Estimates, from a fitted model

Columns: ML-estimated average volume per atom [Å³/atom]; ML-estimated Hill shear modulus [GPa]; ML-estimated highest phonon frequency [cm⁻¹]; ML-estimated melting temperature T_m [K]
gadolinium vanadium copper sulfide (Gd₄V₂Cu₃S₁₄) (P-1, triclinic) | 19.76 29.6 420 1300
zirconium manganese silicide (ZrMn₂Si₂) (I4/mmm, tetragonal) | 14.36 93 450 2000
Fe3 O12 Si3 Ta2 (Ia-3d, cubic) | 10.80 71 1000 1700
Tb2Zr3Hg2Ir3 | 20.6 45.1 220 1700
CdPH₈C₆ReO₃ | 11.69 8.6 3000 590
KBe₂Bi₀.₂B₂.₈O₇ | 11.37 35.8 1500 1300
N3 Na1 O12 Zr2 (P2₁/c, monoclinic) | 13.67 19.8 1400 970
rubidium erbium palladium oxide (RbErPdO₃) | 15.42 49.4 620 1700
Mo1 O12 Se3 Tb2 (Pnma, orthorhombic) | 13.62 32.3 930 1100
BaH₆C₄S₆ | 16.14 6.7 2800 520
Cd1 Ge1 Mg1 O4 | 12.14 50 790 1700
Mo2 Na1 O8 Sc1 | 13.56 28.5 940 1300
GeCl2 | 26.0 9.1 310 420